Estimates, from a fitted model

For each compound: ML-estimated compression modulus [GPa]; ML-estimated thermal conductivity [W/(m K)]; ML-estimated formation enthalpy [eV/atom]
MgNb3 [Pm-3n] = 140, 14, 0.02
PBrO = 11, 2.9, -1.1
Tl2In = 35, 41, -0.02
orthorhombic GaClO [#59] = 37, 7.5, -1.9
Sr3Si4Ir4 = 130, 4.7, -0.8
NaErSi2O6 = 100, 3.3, -3.3
TmNi4Sb2 = 130, 11, -0.54
La2Si4CN6 = 160, 6.7, -1.4
Sr5As3BrO12 = 75, 1.7, -2.6
NdGdO3 = 140, 2.1, -3.8
NiRbO2 = 56, 3.5, -1.3
HfS8W3 = 59, 15, -1.0
CaTi4Mn3O12 = 200, 2.4, -3.0
PrPd2O4 = 160, 5.1, -1.8
Hf2GaAs = 140, 12, -0.9
Zn2Pt = 130, 72, -0.46